Properties predicted by machine learning for known or invented materials (not calculations).

Compound; Space group; System; Theory; Remark; Result
LaTa6Cu3IrAu; R3m; (10-11) surface; ML-r2SCAN+rVV10; -; workfunction 3.74 eV
Ba3AsP; P21/c; -; ML-r2SCAN+rVV10; -; E_f -1.28 eV per atom
amorphous indium tin silicon oxide (In0.45Sn0.37Si0.18O1.775); -; -; ML-r2SCAN; a learned potential made the glass; static dielectric constant ε0 13.3
Pnnm In4Te3(010) on F-43m GaAs(110); -; -; ML-r2SCAN+rVV10 with HSE06 band edges; -; hole barrier from In4Te3 into GaAs 0.31 eV